A fitted model's guesses.

Task: estimate the ML-RPBE result for the (151) facet of orthorhombic Pt5Ga3 [Cmmm].
Answer: O adsorption energy (RPBE) 1.02 eV